Machine-learning estimates, not calculations

tetragonal BaO2(001) deposited on tetragonal BaSe3(001) by ML-predicted r2SCAN+rVV10 -> ideal work of separation 0.29 J m⁻²
trigonal SnS2(0001) deposited on tetragonal GeO2(110) by ML-predicted r2SCAN+rVV10 -> ideal work of separation 0.25 J m⁻²
Fd-3m YRh2(111) on Cmcm NbB(001) by ML-predicted r2SCAN+rVV10 -> ideal work of separation 4.01 J m⁻²
tetragonal CaGeN2(110) deposited on orthorhombic BaSi2O5(100) by ML-predicted r2SCAN+rVV10 -> ideal work of separation 0.69 J m⁻²
cubic HoRh(111) deposited on cubic Th(111) by ML-predicted r2SCAN+rVV10 -> ideal work of separation 3.22 J m⁻²
cubic NdZn(110) deposited on orthorhombic AlGaN2(010) [wurtzite (10-10)] by ML-predicted r2SCAN+rVV10 (remark: this method failed a lab check: work of separation) -> ideal work of separation 2.3 J m⁻²
Fd-3m Si(111) on F-43m YPtSb(110) by ML-predicted r2SCAN+rVV10 -> ideal work of separation 2.4 J m⁻²
P63/mmc Hf2S(0001) on I41/a CaMoO4(101) by ML-predicted r2SCAN+rVV10 (remark: this method failed a lab check: work of separation) -> ideal work of separation 2.28 J m⁻²